Machine-learning estimates, not calculations

At the ML-r2SCAN+rVV10 level, P-31c Ti6O(10-10) on P63mc BeO(10-10) (remark: this method failed a lab check: work of separation) shows an interfacial work of separation of 1.65 J/m^2.
At the ML-r2SCAN+rVV10 level, Cu₂MgSiSe₄(010) deposited on AgGaS₂(101) shows an interfacial work of separation of 0.38 J/m^2.
At the ML-r2SCAN+rVV10 level, Pnma NiSi(001) on R-3 Y6WO12(01-12) (remark: this method failed a lab check: work of separation) shows an interfacial work of separation of 1.98 J/m^2.
At the ML-r2SCAN+rVV10 level, Pt(001)/Ta-terminated CuAl2-type Ta₂B(001) (remark: this method has passed no lab check, and failed one on pairs that react) shows an interfacial work of separation of 6.32 J/m^2.
According to ML-r2SCAN+rVV10, BaSnO₃(100) deposited on HgF₂(110) has an interfacial work of separation of 1.47 J/m^2.
According to ML-r2SCAN+rVV10, P63/mmc Cr2AlC(0001) on P-3m1 Li2CeP2(0001) (remark: this method failed a lab check: work of separation) has an interfacial work of separation of 2.34 J/m^2.
According to ML-r2SCAN+rVV10, ZrTe₃(001) deposited on Rh(100) has an interfacial work of separation of 2.07 J/m^2.
At the ML-r2SCAN+rVV10 level, MoB₂(101̄4) deposited on NbSe₂(0001) shows an interfacial work of separation of 1.23 J/m^2.
According to ML-r2SCAN+rVV10, V₅Si₃(100) deposited on AuBr(001) (remark: this method failed a lab check: work of separation) has an interfacial work of separation of 1.99 J/m^2.
At the ML-r2SCAN+rVV10 level, ScB₂(112̄0) deposited on KErTe₂(101̄1) (remark: this method failed a lab check: work of separation) shows an interfacial work of separation of 1.11 J/m^2.
According to ML-r2SCAN+rVV10, Sc₅Ge₃(0001) deposited on PdHg(101) has an interfacial work of separation of 2.64 J/m^2.
According to ML-r2SCAN+rVV10, YGe₃(001) deposited on CsICl₂(112̄0) (remark: this method failed a lab check: work of separation) has an interfacial work of separation of 0.72 J/m^2.